Output of a DFT surrogate for real and hypothetical materials (not simulated directly)

With ML-DFT-r2SCAN, we obtain for LaPtSb [Pnma, no. 62] (remark: without LO-TO splitting) a highest zone-center phonon of 168 cm-1.

With ML-r²SCAN+rVV10 with HSE06 band edges, we obtain for a tetragonal MoSi2 (001) contact on cubic antiperovskite Sr3BiN (110) (remark: this method failed a lab check) an electron barrier of 0.9 eV.